## BaB$_{2}$Se$_{4}$ (Cc, No. 9), substitutional bromine on the selenium site
ML-HSE06 results
remark: further charges may be stable
trap level E$_{t}$ − E$_{v}$ (+1/0): 2.3 eV

## Ta$_{3}$N$_{5}$(001) [Cmcm] deposited on Gd$_{2}$O$_{3}$(110) [Ia$\bar{3}$]
ML-r2SCAN+rVV10 with HSE06 band edges results
remark: 4f levels left out
barrier height for holes going from Ta$_{3}$N$_{5}$ to Gd$_{2}$O$_{3}$: 1.9 eV

## junction between InP$_{1-x}$Sb$_{x}$ (x = 0.125) and In$_{x}$Al$_{1-x}$As (x = 0.6875) (substrate: GaAs(110))
ML-HSE06 + SOC results
remark: this method failed a lab check
barrier height for electrons going from InP$_{0.875}$Sb$_{0.125}$ to In$_{0.6875}$Al$_{0.3125}$As: 0.1 eV

## bilayer NbS$_{2}$Br$_{2}$ (space group 12)
ML-r2SCAN+rVV10 results
remark: this method failed a lab check
separation energy per unit area: 0.22 J/m2